Estimates for ideal, clean interfaces

According to ML-estimated r²SCAN+rVV10, a trigonal IrGe4(10-11)/tetragonal TaP(101) junction has a work of separation W_sep of 2.64 J/m2.

According to ML-estimated r²SCAN+rVV10, I4/mcm W2B(001) on R-3 BiI3(0001) (remark: this method failed a lab check: work of separation) has a work of separation W_sep of 1.2 J/m2.

At the ML-estimated r²SCAN+rVV10 level, CuAu(101) on C(110) (diamond structure) (remark: this method failed its lab check) shows a work of separation W_sep of 2.49 J/m2.

According to ML-estimated r²SCAN+rVV10, Fm-3m TiC(100) on Pnma GeSe(001) (remark: this method failed a lab check: work of separation) has a work of separation W_sep of 0.71 J/m2.